These calculated values have been blurred a little, so none is exact.

The approximate HSE06 number for the migration barrier E_m in the [0 0 1] direction of interstitial Ta (Taᵢ) diffusion in zircon-type ZrSiO₄ (net charge +5) is 2.23 eV.
The approximate r²SCAN prediction for the barrier to long-range migration in three dimensions of Ni migration by the interstitial mechanism in SiC (F-43m, 3C, charge 0) is about 2.3 eV.
This section concerns interstitial Ga (Gaᵢ) diffusion in α-quartz GeO₂ (triply positive), whose migration barrier E_m in the [0 0 1] direction in approximate r²SCAN is about 0.35 eV.
Approximate r²SCAN predicts the (1 0 0) in-plane migration barrier for Ni migration by the interstitial mechanism in HfO2 (P21/c, monoclinic, charge 0) to be 1.50 eV.
The entry for N migration by the vacancy mechanism in ZrO2 (P21/c, monoclinic, on O's site, paired with a vacancy of O, charge -1) records the approximate r²SCAN migration barrier E_m in the [0 1 0] direction as about 2.97 eV.
This section concerns vacancy-mediated Sc diffusion on the Ga sublattice in zinc-blende GaP (triply negative), whose barrier to long-range migration in three dimensions in approximate HSE06 is about 2.60 eV.
At the approximate HSE06 level, the barrier to long-range migration in three dimensions for interstitial Ru (Ruᵢ) diffusion in bixbyite In₂O₃ (net charge +4, unpaired electrons: 2) (remark: The lowest form's or the saddle's largest moves, in the smaller cell and then in HSE06, add up to over 0.8 Å, so HSE06's value is less sure) is about 2.00 eV.
With approximate r²SCAN, the barrier to long-range migration in three dimensions for vacancy-mediated Ge diffusion on the Y sublattice in bixbyite Y₂O₃ (doubly negative) is 2.79 eV.
Q: What is the approximate r²SCAN (0 0 1) in-plane migration barrier for interstitial Zn (Znᵢ) diffusion in 4H-SiC (doubly positive)? A: 1.30 eV.
Note on vacancy-mediated Ge diffusion on the Ga sublattice in zinc-blende GaSb (doubly negative): barrier to long-range migration in three dimensions with approximate HSE06 is about 2.09 eV.
Q: What is the approximate HSE06 barrier to long-range migration in three dimensions for vacancy-mediated Te diffusion on the As sublattice in zinc-blende GaAs (doubly negative)? A: 2.71 eV.
Note on vacancy-mediated F diffusion on the N sublattice in hexagonal BN (triply positive) (remark: r2SCAN's barrier changed by -0.39 eV from the smaller supercell to the larger, so it may not be converged in the cell's size; The guest and the vacancy have formal charges of one sign, so they may repel, and be kept together only by the definition; At the highest saddle the closed shell isn't the lowest electronic state): barrier to long-range migration in three dimensions with approximate r²SCAN is 4.4 eV.
Here the barrier to long-range migration in three dimensions for Br migration by the interstitial mechanism in Cu2O (Pn-3m, cuprite, charge -1) (remark: The lowest form's or the saddle's largest moves, in the smaller cell and then in HSE06, add up to over 0.8 Å, so HSE06's value is less sure) is given by approximate r²SCAN as about 0.4 eV.
The approximate r²SCAN data give the barrier to long-range migration in three dimensions for As migration by the vacancy mechanism in GaN (P63mc, wurtzite, on N's site, paired with a vacancy of N, charge +1) as 4.13 eV.
Q: What is the approximate HSE06 barrier to long-range migration in three dimensions for vacancy-mediated P diffusion on the As sublattice in zinc-blende AlAs (singly positive) (remark: The lowest form's or the saddle's largest moves, in the smaller cell and then in HSE06, add up to over 0.8 Å, so HSE06's value is less sure)? A: 2.75 eV.
Question: For interstitial Zn (Znᵢ) diffusion in diamond-cubic Si (doubly positive), what is the barrier to long-range migration in three dimensions in approximate HSE06? Answer: about 0.75 eV.
In the case of Pd migration by the interstitial mechanism in MgO (Fm-3m, rock-salt, charge +2), the barrier to long-range migration in three dimensions from approximate HSE06 is about 1.47 eV.
The approximate r²SCAN data give the migration barrier E_m in the [0 0 1] direction for interstitial B (Bᵢ) diffusion in hcp Ru as about 1.62 eV.
